However they are worded, all statements below give machine-learned estimates of the named method's results, not calculations or measurements. Some random noise has been added.

For a system consisting of In(101) bonded to Al-ended Ta2AlC(0001) (211 MAX structure) with P at a dose of 2.0e14 cm^-2 in between (remark: this method has passed no lab check, and failed one on pairs that react), the ML-predicted r2SCAN+rVV10 separation energy per unit area (after relaxation, impurity kept on the side that minimizes the energy) is 1.3 J/m².
With exchange and correlation described by ML-predicted r2SCAN+rVV10, the relaxed separation energy per unit area for a layer of Mo(110) on a substrate of HfO2(001) (tetragonal zirconia structure) with S at 1 monolayer coverage sandwiched between them (remark: this method failed a lab check: a work of adhesion's change between two substrates) is 0.42 J/m2.
The short answer is that the ML-predicted r2SCAN+rVV10 relaxed adhesion energy (work per area to split the interface, minimized over which surface keeps the impurity) for an interface holding an amount of Cr equivalent to 0.91 ML between Au(001) and rock salt-type VC(001) (remark: this method has passed no lab check, and failed one on pairs that react) is 3.7 J/m2.
The ML-predicted r2SCAN value of the impurity-modified work of separation for a film of Ag(111) on PtCoO2(01-12) (delafossite structure) with 1.0e15 atoms/cm² of H at the interface (remark: not checked against measurements) is 1.1 J/m2.
